Estimates, from a fitted model

# ML-estimated energy gap [eV]; ML-estimated bulk modulus B [GPa]; ML-estimated heat of formation [eV/atom]
Mn6S5O16 4.92 64 -1.7
Li3Sb0.08P0.92 1.90 32.1 -0.78
VAg2Nb3O11 2.53 118 -2.3
Ge0.9Sn0.1S 1.51 34.1 -0.35
KLa2SbTe6 (P21/c) 0.72 31.0 -1.1
Cu2Zn0.8Cd0.2SnS4 1.47 70 -0.58
La3Sm0.98Sc0.02Ge0.5S7 2.34 71 -2.2
Bi2ZnMoO7 2.90 69 -1.7